Q: What does an ML model of a dielectric-dependent hybrid + spin-orbit coupling give for β-Al0.25In0.25Ga1.5O3/β-Al0.5Ga1.5O3 on β-Al0.5In0.5GaO3(010) (remark: this method failed a lab check)?
A: The electron barrier from the first layer into the second is 0.40 eV.

Task: estimate the ML-HSE06 with spin-orbit coupling result for ZrCuVTe (zirconium copper vanadium telluride) (P3m1).
Answer: predicted band gap 0.06 eV

Q: What does ML-r²SCAN with HSE06's shift give for a-Sc0.5Hf0.39Si0.11O0.7N0.7 (remark: a learned potential made the glass; this method failed a lab check)?
A: The predicted Tauc gap is 3.42 eV.

Task: estimate the ML-r²SCAN+U and HSE06 result for V2FeS2O9F3 (Cm).
Answer: static permittivity 9.7

Q: What does ML-r²SCAN+U and HSE06 give for Ba3Co10O40Sr2V10 (I41/acd)?
A: The static permittivity is 12.5.

Q: What does ML-r²SCAN and r²SCAN+rVV10 give for Li3TaTe4 (lithium tantalum telluride) (P-43m)?
A: The static permittivity is 4.98.

Task: estimate the ML-HSE06 + spin-orbit coupling result for an InAs/InAlSb (25% In) heterostructure on a (110) AlSb substrate (remark: this method failed a lab check).
Answer: electron barrier from the first layer into the second 1.51 eV

Task: estimate the ML-r²SCAN, quasi-harmonic to first order result for TaNi3Ir5Pt (P1).
Answer: mean linear thermal expansion at 300 K by r2SCAN 7.6 10⁻⁶/K

Task: estimate the ML-r²SCAN result for a-(GeO2)0.81(SnO2)0.19 (remark: a learned potential made the glass).
Answer: static dielectric constant 7.17

Q: What does ML-HSE06 give for IO5Sm (C2/c)?
A: The static permittivity is 12.8.

Task: estimate the ML-r²SCAN+rVV10 with HSE06 band edges result for a hexagonal La(0001)/SnF4(001) Schottky contact (remark: this method failed a lab check).
Answer: electron barrier -0.09 eV

Task: estimate the ML-r²SCAN+rVV10 with HSE06 band edges result for a Ti2AlC(0001)/ThSiO4(110) Schottky contact, fit 2 (remark: this method failed a lab check).
Answer: electron barrier 1.62 eV

Q: What does ML-r²SCAN give for AlLa16N16P (P21)?
A: The electronic permittivity is 8.8.

Task: estimate the ML-r²SCAN with hybrid band edges result for an a-Ti0.6Ga0.4O1.1N0.47 gate dielectric on GaN (remark: a learned potential made the glass; this method failed a lab check).
Answer: electron barrier 0.51 eV

Q: What does ML-r²SCAN give for the PdSn/AlGaSb2(001) interface?
A: The interface energy is 0.49 J/m².

Task: estimate the ML-PBEsol result for S2Sc3Se2 (C2/m).
Answer: resistivity at 300 K 28.8 μΩ cm